Mn<sub>3</sub>FeSe<sub>6</sub> [R-3], neutral vacancy on the Fe sublattice (V<sub>Fe</sub>), iron chemical potential at its upper limit; ML-DFT-r2SCAN; formation energy: 1.1 eV
SrMg<sub>2</sub>As<sub>2</sub>(0001)/ZrW<sub>2</sub>(100); ML-r²SCAN+rVV10 (remark: this method failed a lab check); work of separation: 2.7 J/m²
Cs<sub>2</sub>CaGeO<sub>4</sub> [I-4]; ML-DFT-r2SCAN; hole mass: 8 m_e
Sr<sub>7</sub>Hf(BO<sub>3</sub>)<sub>6</sub> [R-3]; ML-DFT-r2SCAN; static dielectric constant: 11